Surrogate-model predictions

At the surrogate hybrid DFT (HSE06) level, a substitutional calcium impurity at the aluminum site paired with a substitutional silver impurity at the aluminum site in corundum (aluminum oxide) (remark: shallow levels aren't counted) shows an ε(2+/+) − Ev of 0.12 eV.
At the ML-hybrid DFT (HSE06) level, fluorine at an interstitial site paired with a zirconium-on-oxygen antisite defect in monoclinic zirconium dioxide (remark: shallow levels aren't counted) shows an ε(5+/3+) − Ev of 2.25 eV.
According to surrogate hybrid DFT (HSE06), Br on N's site next to interstitial vanadium (V, which isn't a vacancy) in wurtzite GaN (P63mc) (remark: shallow levels aren't counted) has an ε(4+/3+) − Ev of 1.39 eV.
According to ML-predicted hybrid DFT (HSE06), hydrogen at an interstitial site paired with copper at an interstitial site in C (carbon) (Fd-3m) (remark: shallow levels aren't counted) has an ε(0/−) − Ev of 5.29 eV.
According to ML-estimated hybrid DFT (HSE06), cobalt at an interstitial site paired with a substitutional oxygen impurity at the germanium site in zincblende Si0.5Ge0.5 (an ordered alloy) (remark: shallow levels aren't counted) has an ε(+/0) − Ev of 0.61 eV.
At the ML-estimated hybrid DFT (HSE06) level, a substitutional barium impurity at the hafnium site paired with a substitutional barium impurity at the hafnium site in polar orthorhombic hafnia (Pca2_1) (remark: shallow levels aren't counted) shows an ε(0/2−) − Ev of 1.71 eV.
According to ML-estimated hybrid DFT (HSE06), hydrogen at an interstitial site paired with a substitutional molybdenum impurity at the beryllium site in bromellite (beryllia) (remark: shallow levels aren't counted) has an ε(0/−) − Ev of 6.82 eV.
According to ML-hybrid DFT (HSE06), a substitutional niobium impurity at the silicon site paired with a substitutional fluorine impurity at the oxygen site in α-quartz silicon dioxide (remark: shallow levels aren't counted) has an ε(0/−) − Ev of 5.86 eV.